Estimated by a model fitted to DFT

wurtzite AlN, As_N-Sn_Al complex by ML-HSE06 (remark: shallow levels aren't counted) -> +3/+2 level below the conduction band minimum 5.46 eV